# Estimates from a network trained on simulations for known or invented materials (not first-principles results)

| formula | space group | method | permittivity at 633 nm (ε1) |
|---|---|---|---|
| Ta3AuIn | C2/c, #15 | ML-r2SCAN | 2.6 |